Within ML-HSE06+SOC, the interface of AlAs with ZnSe0.625S0.375 grown on GaAs(001) (remark: this method failed a lab check) is found to have a hole barrier from the first layer into the second of 0.59 eV.